Substitutional Si on the P site in tetragonal ordered Ga0.75Al0.25P in I-42m, #121 was studied in ML-HSE06 (remark: further charges may be stable), where its acceptor level (0/−1) above E_v equals 0.33 eV. Within ML-r2SCAN with HSE06 band edges, a native Y interstitial in triclinic La35YMo6O72 in P1, #1 (remark: further charges may be stable) is found to have an acceptor level (0/−1) above E_v of 3.58 eV. Substitutional Ge on the Sb site in monoclinic LaSb3O9 in P2_1/m, #11 was studied in ML-r2SCAN with HSE06 band edges (remark: further charges may be stable), where its acceptor level (0/−1) above E_v equals 1.30 eV. Substitutional vanadium on the Hf site in orthorhombic SrHfS3 in Pnma, #62 was studied in ML-DD-RSH-CAM (remark: further charges may be stable), where its acceptor level (0/−1) above E_v equals 0.72 eV. Within ML-HSE06, N on O's site in La3YO6 in R-3 (remark: further charges may be stable) is found to have an acceptor level (0/−1) above E_v of 2.28 eV. Substitutional N on the O site in monoclinic ordered Hf0.5Zr0.5O2 in P2_1, #4 was studied in ML-HSE06 (remark: further charges may be stable), where its acceptor level (0/−1) above E_v equals 2.21 eV. V on Cu's site in Cu2Al2Se3S in C2 was studied in ML-DD-RSH-CAM (remark: further charges may be stable), where its acceptor level (0/−1) above E_v equals 3.08 eV. Antisite Sb on the Sr sublattice in monoclinic SrSb2F12 in C2, #5 was studied in ML-HSE06 (remark: further charges may be stable), where its acceptor level (0/−1) above E_v equals 5.43 eV. Within ML-r2SCAN with HSE06 band edges, substitutional C on the O site in orthorhombic BaAl4O7 in Pnma, #62 (remark: further charges may be stable) is found to have an acceptor level (0/−1) above E_v of 3.23 eV. Antisite Ga on the P sublattice in monoclinic GaNb(PO4)2(SO4) in Cc, #9 was studied in ML-r2SCAN with HSE06 band edges (remark: further charges may be stable), where its acceptor level (0/−1) above E_v equals 1.83 eV. Substitutional N on the As site in hexagonal LuCdAsSe in P6_3mc, #186 was studied in ML-HSE06 (remark: further charges may be stable), where its acceptor level (0/−1) above E_v equals 1.56 eV. Substitutional Mg on the Ga site in monoclinic Sr2GaSiP in P2_1/m, #11 was studied in ML-HSE06 (remark: further charges may be stable), where its acceptor level (0/−1) above E_v equals 0.01 eV. Substitutional Co on the Al site in monoclinic Al4SiO8 in C2/m, #12 was studied in ML-HSE06 (remark: further charges may be stable), where its acceptor level (0/−1) above E_v equals 2.78 eV. Within ML-HSE06, substitutional N on the O site in monoclinic Sc2(SeO3)2(SeO4) in P2_1/c, #14 (remark: further charges may be stable) is found to have an acceptor level (0/−1) above E_v of 2.37 eV. Within ML-HSE06, substitutional N on the Sb site in monoclinic In4Ga8Sb9P3 in P2_1, #4 (remark: further charges may be stable) is found to have an acceptor level (0/−1) above E_v of 0.83 eV. Substitutional Sb on the Sn site in monoclinic ordered ZnSnAs1.5P0.5 in C2, #5 was studied in ML-r2SCAN+rVV10 with HSE06 band edges (remark: further charges may be stable), where its acceptor level (0/−1) above E_v equals 1.19 eV. Substitutional Mg on the In site in cubic InP in F-43m, #216 was studied in ML-r2SCAN+rVV10 with HSE06 band edges (remark: further charges may be stable), where its acceptor level (0/−1) above E_v equals 0.04 eV. Co on Mg's site in Mg2SiSe4 in Pnma was studied in ML-r2SCAN with HSE06 band edges (remark: further charges may be stable), where its acceptor level (0/−1) above E_v equals 2.35 eV. Within ML-r2SCAN with HSE06 band edges, Co on Nb's site in YNbO4 in C2/c (remark: further charges may be stable) is found to have an acceptor level (0/−1) above E_v of 1.51 eV. Within ML-r2SCAN with HSE06 band edges, Ir on Sc's site in ScAl7N8 in Cm (remark: further charges may be stable) is found to have an acceptor level (0/−1) above E_v of 3.43 eV. Within ML-r2SCAN+rVV10 with HSE06 band edges, substitutional Mn on the Nb site in orthorhombic K3NbSe4 in Pnma, #62 (remark: further charges may be stable) is found to have an acceptor level (0/−1) above E_v of 1.50 eV. An Ag vacancy in monoclinic Ag4SiS4 in C2, #5 was studied in ML-HSE06 (remark: further charges may be stable), where its acceptor level (0/−1) above E_v equals 0.04 eV. Substitutional As on the S site in orthorhombic Cu3PS4 in Pmn2_1, #31 was studied in ML-r2SCAN with HSE06 band edges (remark: further charges may be stable), where its acceptor level (0/−1) above E_v equals 0.57 eV. Substitutional Mg on the La site in monoclinic La2SiO5 in P2_1/c, #14 was studied in ML-HSE06 (remark: further charges may be stable), where its acceptor level (0/−1) above E_v equals 0.88 eV.